| Crystal | Theory | Remark | Ideal work of separation [J/m²] |
|---|---|---|---|
| RbHoS<sub>2</sub>(0001)/InN(10-10) stack | ML-r²SCAN+rVV10 | this method failed a lab check | 0.37 |
| Pm-3m Ca3BiN(100) on P42/mnm ZnSb2O6(100) | ML-r²SCAN+rVV10 | this method failed a lab check | 2.24 |